Approximate values from a learned model for known or invented materials:

[ML-DFT-r2SCAN] As7 C1 In7 S32 Sn1(010) surface [P1]: surface energy = 0.28 J/m²
[ML-DFT-PBEsol] BaY2CrN4 [Cmcm]: bulk modulus = 134 GPa
[ML-r2SCAN+rVV10] Ni(001) on MoSi2(001) (molybdenum disilicide structure) (remark: this method failed a lab check): work of separation = 4.74 J/m²
[ML-DFT-r2SCAN] Al4 O7 Ra1(001) surface [Pnma], from the bulk band edges: ionization energy = 6.96 eV
[ML-r2SCAN with HSE06 band edges] Pt₃Sn in contact with ZnO(101̄0) (remark: this method failed a lab check): electron barrier = 0.19 eV
[ML-DFT-HSE06] Cu3 Mg1 S4 [P4̄3m]: predicted band gap = 0.00 eV
[ML-DFT-r2SCAN] amorphous GeAsSe (atomic ratio Ge:As:Se = 33:20:47) (remark: a learned potential made the glass): static dielectric constant = 13.4
[ML-DFT-r2SCAN] Fe1 Ge1 Ir1 Ru1(103̄) surface [P2₁/m]: surface energy = 1.76 J/m²
[ML-DFT-HSE06] amorphous Sc68Al17Ta8As7 oxide (remark: a learned potential made the glass): predicted gap with tail states = 5.01 eV
[ML-r2SCAN+rVV10] Rb2 Sc1 Te4 Y1 [P2/m]: hole mass = 0.49 m_e
[ML-DFT-r2SCAN] Ge1 N2 Ra2 [C2/m]: formation energy = -0.54 eV per atom
[ML-r2SCAN with HSE06's shift] amorphous B₁₆.₇P₁₀.₃Al₆.₄Hf₂.₁O₆₄.₅ (remark: a learned potential made the glass; this method failed a lab check): predicted Tauc gap = 6.97 eV
[ML-DFT-r2SCAN] amorphous GaGeSe (atomic ratio Ga:Ge:Se = 22:20:58) (remark: a learned potential made the glass): static dielectric constant = 13.4
[ML-r2SCAN+rVV10] B3H10Cl2Li2Pd [Pbcm]: electron effective mass = 2.60 electron masses
[ML-r2SCAN+rVV10] InP2S4Cl [C2/m], (10-1) surface, from the bulk band edges: ionization energy = 6.29 eV
[ML-DFT-r2SCAN] ordered Ba₂Zn₀.₅Cd₀.₅Si₂S₆O [P1̄]: electron effective mass = 0.57 electron masses
[ML-DFT-r2SCAN] Sn [I41/amd], dilute Al solute: heat of solution from its element = 0.38 eV
[ML-r2SCAN+rVV10] Ge2 S6 Sn1 Sr1 [C2/c]: hole mass = 1.22 m_e
[ML-HSE06+SOC] In₀.₈₇₅Al₀.₁₂₅As₀.₈₁₂₅Sb₀.₁₈₇₅–Ga₀.₈₇₅Al₀.₁₂₅Sb heterointerface, strained to InAs (001) (remark: this method failed a lab check): electron barrier from the first layer into the second = 0.81 eV
[ML-DFT-r2SCAN] Hf3Zr3Ga2Fe2Cu2Ni5 [P-62m]: predicted band gap = 0.00 eV
[an ML model of a dielectric-dependent hybrid+SOC] SrHfO₃–KSb₀.₇₅Ta₀.₂₅O₃ heterointerface, strained to BaHf₀.₂₅Ti₀.₇₅O₃ (001) (remark: this method failed a lab check): electron barrier from the first layer into the second = -3.73 eV
[ML-r2SCAN, without spin-orbit coupling, averaged at 300 K, over all directions] As4 Ga3 K1 Zn1 [P2]: mean hole mass = 0.49 mₑ
[ML-DFT-r2SCAN] Sb2 Sn1 Ti4 [Fm3̄m], Ti_Sn + Sn_Ti antisite pair, charge: 0: energy to exchange two nearby atoms = 2.05 eV
[ML-DFT-r2SCAN] F6 In1 Rh1 [R3̄]: static dielectric constant = 5.47
[ML-DFT-r2SCAN] Hf2 Ru3 Y1(112̄0) surface [P3̄m1]: work function = 4.03 eV
[ML-r2SCAN+rVV10 with HSE06 band edges] ordered CaZn₀.₅Cd₁.₅O₃ [P3̄m1], Cdᵢ defect, optimal growth conditions for forming the defect (remark: further charges may be stable): formation energy with Fermi level in mid gap = 2.19 eV
[ML-DFT-r2SCAN] crystalline WZr on an a-HfSiO₄ substrate (remark: a learned potential made the glass): unrelaxed work of separation = 2.81 J/m²
[ML-r2SCAN with HSE06 band edges] xenotime-type HoAsO₄, Mo_{As} defect (remark: further charges may be stable; 4f levels left out): transition level above valence band (0/-1) = 5.25 eV
[ML-r2SCAN with HSE06 band edges] O3 Sr1 Ti1 [R3m], Au_{O} defect, optimal growth conditions for forming the defect (remark: further charges may be stable): formation energy with Fermi level in mid gap = 3.61 eV
[ML-DFT-r2SCAN] Ba1 F12 Pd6 [R3̄] (remark: without LO-TO splitting): highest zone-center phonon = 491 cm⁻¹
[ML-DFT-r2SCAN] TiIr7 [Fm-3m]: formation energy = -0.41 eV per atom
[ML-r2SCAN+rVV10] NdCuTe [Pnma], (110) surface: surface energy = 0.87 J/m²